Zr3Cu4Si2/AlGaN2(000-1); ML-r2SCAN with HSE06 band edges (remark: this method failed a lab check); electron barrier 1.86 eV